{"formula": "non-crystalline germanium-silicon-antimony-tellurium (9 at.% Ge, 20 at.% Si, 22 at.% Sb and 49 at.% Te)", "xc": "ML-r²SCAN with HSE06's shift", "remark": "a learned potential made the glass; this method failed a lab check", "estimated Tauc gap [eV]": 0.74}
{"formula": "monolayer BiOBr on ZrSiTe", "xc": "ML-r²SCAN+rVV10 with HSE06 band edges", "remark": "this method failed a lab check", "electron barrier [eV]": 0.04}
{"formula": "LaSc0.25Ga0.75O3/PbTi0.75Sn0.25O3 interface on PrScO3(001)", "xc": "an ML model of a dielectric-dependent hybrid+SOC", "remark": "this method failed a lab check", "electron barrier from the first layer into the second [eV]": -2.78}
{"formula": "BaSr2O3", "sg": "Immm", "case": "K on Ba's site", "xc": "ML-DD-RSH-CAM", "remark": "further charges may be stable", "transition level above valence band (0/-1) [eV]": 1.37}
{"formula": "K3LiSi4", "sg": "Pnma", "xc": "ML-hybrid DFT (HSE06)", "electronic permittivity": 5.96}
{"formula": "AuCoZr", "sg": "P4/nmm", "xc": "ML-DFT (r2SCAN)", "estimated band gap [eV]": 0.00}
{"formula": "MgIr2/InAs (100) stack", "xc": "ML-DFT (r2SCAN)", "interface energy [J/m²]": 0.69}
{"formula": "amorphous nickel-iridium-phosphorus (76 at.% Ni, 14 at.% Ir and 10 at.% P)", "xc": "ML-DFT (r2SCAN)", "remark": "a learned potential made the glass", "formation energy [eV/atom]": -0.01}
{"formula": "CuS/O-terminated diamond (100) stack", "xc": "ML-DFT (r2SCAN)", "interface energy [J/m²]": -0.95}
{"formula": "TiZrSe4", "sg": "Pnc2", "case": "(110) surface", "xc": "ML-DFT (r2SCAN)", "ionization energy [eV]": 5.85}
{"formula": "Hf3C", "sg": "R-3m", "xc": "ML-DFT (r2SCAN)", "energy of formation [eV/atom]": -0.50}
{"formula": "amorphous Zn80W12Bi8 oxide", "xc": "ML-r²SCAN+rVV10", "remark": "a learned potential made the glass", "formation energy [eV/atom]": -1.67}
{"formula": "Al0.8125Ga0.1875As0.75Sb0.25/Al0.25Ga0.75As0.625P0.375 interface on GaP0.875Sb0.125(110)", "xc": "ML-HSE06+SOC", "remark": "this method failed a lab check", "hole barrier from the first layer into the second [eV]": 0.43}
{"formula": "Co4Ga2Hf2Ge3Si4", "sg": "Amm2", "xc": "ML-DFT (r2SCAN)", "energy of formation [eV/atom]": -0.39}
{"formula": "I-42d AgInS2(101) on F-43m CdTe(100)", "xc": "ML-r²SCAN+rVV10 with HSE06 band edges", "valence offset (film less substrate) [eV]": -0.47}
{"formula": "YNi3/Si (100) stack", "xc": "ML-r²SCAN with HSE06 band edges", "remark": "this method failed a lab check", "electron barrier [eV]": 0.30}
{"formula": "BiNi2Ba2", "sg": "Cmmm", "case": "(201) slab", "xc": "ML-DFT (r2SCAN)", "adsorption energy of F by r2SCAN [eV]": -2.34}
{"formula": "PtMn5Co6", "sg": "Cmmm", "xc": "ML-DFT (r2SCAN)", "energy of formation [eV/atom]": -0.15}
{"formula": "AlCeK2Si4O12", "sg": "C2/c", "xc": "ML-hybrid DFT (HSE06)", "electronic permittivity": 2.53}
{"formula": "KH7C3O3", "sg": "C2/m", "xc": "ML-r²SCAN+rVV10", "mean electron mass [m_e]": 1.08}
{"formula": "ZrLaKO4", "sg": "P-421m", "xc": "ML-DFT (r2SCAN)", "electronic permittivity by r2SCAN": 3.77}
{"formula": "Ba4LuSb2O12", "sg": "R-3m", "xc": "ML-DFT (r2SCAN)", "energy of formation [eV/atom]": -2.55}
{"formula": "AgYTe2 (100) (P-421m) covered by Cu2HgSiS4 (010) (Pmn21)", "xc": "ML-r²SCAN+rVV10 with HSE06 band edges", "valence offset (film less substrate) [eV]": -0.17}
{"formula": "Sc2AuBiO6", "sg": "Cmmm", "case": "(201) slab, from the bulk band edges", "xc": "ML-hybrid DFT (HSE06)", "ionization energy [eV]": 6.37}